ML-r²SCAN with HSE06 band edges predicts that Ti$_2$Cu$_3$/GaN(000$\bar{1}$) (remark: this method failed a lab check) has an n-type Schottky barrier height of 0.63 eV.
ML-r²SCAN with HSE06 band edges gives ZrNi$_2$Si$_2$/β-Ga$_2$O$_3$(001) (remark: this method failed a lab check) an n-type Schottky barrier height of 0.18 eV.
ML-r²SCAN with HSE06 band edges gives ScPd$_3$/AlN(10$\bar{1}$0) (remark: this method failed a lab check) an n-type Schottky barrier height of 2.67 eV.
ML-r²SCAN with HSE06 band edges gives TaSn$_2$/CdTe(110) (remark: this method failed a lab check) an n-type Schottky barrier height of 0.33 eV.
ML-r²SCAN with HSE06 band edges gives NbCr2 on InP(001) (remark: this method failed a lab check) an n-type Schottky barrier height of 0.36 eV.
ML-r²SCAN with HSE06 band edges predicts that HfW$_2$/AlGaN$_2$(000$\bar{1}$) (remark: this method failed a lab check) has an n-type Schottky barrier height of 1.09 eV.
ML-r²SCAN with HSE06 band edges gives NbO/AlGaSb$_2$(110) (remark: this method failed a lab check) an n-type Schottky barrier height of 0.63 eV.
ML-r²SCAN with HSE06 band edges gives ZrIr$_2$/Si(111), with interfacial Ba (remark: this method failed a lab check) an n-type Schottky barrier height of 0.51 eV.
ML-r²SCAN with HSE06 band edges predicts that LaIr$_2$/ZnS(110) (remark: this method failed a lab check) has an n-type Schottky barrier height of 1.13 eV.
ML-r²SCAN with HSE06 band edges predicts that WC/AlN(10$\bar{1}$0) (remark: this method failed a lab check) has an n-type Schottky barrier height of 2.74 eV.
ML-r²SCAN with HSE06 band edges gives Ta$_3$Sb/InGaAs$_2$(001) (remark: this method failed a lab check) an n-type Schottky barrier height of 0.02 eV.
ML-r²SCAN with HSE06 band edges gives MgPd/O-terminated diamond(001) (remark: this method failed a lab check) an n-type Schottky barrier height of 3.91 eV.
ML-r²SCAN with HSE06 band edges predicts that YRh$_5$/3C-SiC(110) (remark: this method failed a lab check) has an n-type Schottky barrier height of 0.61 eV.
ML-r²SCAN with HSE06 band edges predicts that ErPt$_3$/Si(001), with interfacial Li (remark: this method failed a lab check; 4f levels left out) has an n-type Schottky barrier height of 0.56 eV.
ML-r²SCAN with HSE06 band edges gives Pd$_3$P/GaN(000$\bar{1}$) (remark: this method failed a lab check) an n-type Schottky barrier height of 1.61 eV.
ML-r²SCAN with HSE06 band edges predicts that LaCu2 on AlN(10-10) (remark: this method failed a lab check) has an n-type Schottky barrier height of 2.75 eV.
ML-r²SCAN with HSE06 band edges gives Mo$_3$Ge/CdS(000$\bar{1}$) (remark: this method failed a lab check) an n-type Schottky barrier height of 0.45 eV.
ML-r²SCAN with HSE06 band edges gives HfIr$_3$/4H-SiC(0001) (remark: this method failed a lab check) an n-type Schottky barrier height of 1.42 eV.
ML-r²SCAN with HSE06 band edges gives TiNi$_3$/Si(110) (remark: this method failed a lab check) an n-type Schottky barrier height of 0.50 eV.
ML-r²SCAN with HSE06 band edges gives PtAl$_2$/ZnO(10$\bar{1}$0) (remark: this method failed a lab check) an n-type Schottky barrier height of -0.25 eV.
ML-r²SCAN with HSE06 band edges gives RhO2 on AlGaN2(10-10) (remark: this method failed a lab check) an n-type Schottky barrier height of 2.56 eV.
ML-r²SCAN with HSE06 band edges gives Zr2Cu on ZnO(10-10) (remark: this method failed a lab check) an n-type Schottky barrier height of -0.24 eV.
ML-r²SCAN with HSE06 band edges gives Mg$_3$La/β-Ga$_2$O$_3$(001) (remark: this method failed a lab check) an n-type Schottky barrier height of -0.17 eV.
ML-r²SCAN with HSE06 band edges gives ScGa on AlGaSb2(110) (remark: this method failed a lab check) an n-type Schottky barrier height of 0.31 eV.
ML-r²SCAN with HSE06 band edges predicts that TiFe/SiGe(110) (remark: this method failed a lab check) has an n-type Schottky barrier height of 0.53 eV.
ML-r²SCAN with HSE06 band edges predicts that Cr$_3$Ga/GaN(0001) (remark: this method failed a lab check) has an n-type Schottky barrier height of 0.71 eV.
ML-r²SCAN with HSE06 band edges gives Pt$_2$Si/3C-SiC(110) (remark: this method failed a lab check) an n-type Schottky barrier height of 0.55 eV.
ML-r²SCAN with HSE06 band edges predicts that Mg3La on GaSb(110) (remark: this method failed a lab check) has an n-type Schottky barrier height of 0.29 eV.
ML-r²SCAN with HSE06 band edges predicts that ScIr/β-Ga$_2$O$_3$(100) (remark: this method failed a lab check) has an n-type Schottky barrier height of 0.08 eV.
ML-r²SCAN with HSE06 band edges predicts that TiPdGe/α-Ga$_2$O$_3$(0001) (remark: this method failed a lab check) has an n-type Schottky barrier height of 0.28 eV.
ML-r²SCAN with HSE06 band edges gives La$_2$Ni$_3$/diamond(111) (remark: this method failed a lab check) an n-type Schottky barrier height of 4.01 eV.
ML-r²SCAN with HSE06 band edges predicts that ZrNi$_2$Si$_2$/GaN(10$\bar{1}$0) (remark: this method failed a lab check) has an n-type Schottky barrier height of 0.70 eV.